Properties predicted by machine learning for possibly hypothetical materials (not first-principles results).

Ce3O (space group #36), (100) face by ML-DFT (PBEsol) → E_vac − EF 2.90 eV
Cs2Sc3O2N2 (space group P21/m), (001) surface by ML-r2SCAN+rVV10 → E_vac − EF 2.26 eV
Bi3Pd5Sc2 (space group #7), (010) face by ML-r2SCAN+rVV10 → E_vac − EF 4.19 eV
Ta2Ni4B5 (space group #12), (131) face by ML-r2SCAN meta-GGA → E_vac − EF 4.77 eV
InBaSi (space group #198), (110) face by ML-r2SCAN meta-GGA → E_vac − EF 2.83 eV
Ni2CoTe2 (space group R-3m), (10-11) surface by ML-r2SCAN+rVV10 → E_vac − EF 4.64 eV
VFeNiSi (space group F-43m), (100) surface by ML-r2SCAN meta-GGA → E_vac − EF 4.35 eV
PtTi8O (space group #20), (001) face by ML-r2SCAN meta-GGA → E_vac − EF 3.82 eV